{"compound": "Ti12PdIn3 (100) surface", "space_group": "P4/mmm", "method": "ML-r2SCAN", "γ_surf [J m⁻²]": 1.8}
{"compound": "Ti2PtB6 (0001) surface", "space_group": "P6/mmm", "method": "ML-r2SCAN", "γ_surf [J m⁻²]": 1.5}